{"compound": "trigonal Sc₃Rh₂Ir", "space_group": "P-3m1", "method": "ML-r²SCAN", "L* (CIELAB colour)": 74.7}
{"compound": "orthorhombic Sr₂HgSb₂", "space_group": "Cmc2₁", "method": "ML-r²SCAN+rVV10 shifted to the HSE06 gap", "ideal solar cell efficiency for a 0.5 μm thick absorber with direct absorption only [%]": 18.0}
{"compound": "tetragonal Al₄FeCu", "space_group": "P4/mmm", "method": "ML-r²SCAN", "predicted band gap including spin-orbit coupling [eV]": 0.00}
{"compound": "trigonal Co₂ZnAl₈", "space_group": "P31m", "method": "ML-r²SCAN", "C_abs/V of a small sphere in water (400–700 nm) [μm²/μm³]": 8.88}